1. Al8PAs7 (F-43m), Ho on Al's site: an ML model of the study of a defect (r2SCAN, against HSE06's band edges, with one trapped carrier's self-interaction removed) (remark: further charges may be stable) defect formation energy at mid-gap under the most favorable growth conditions 1.98 eV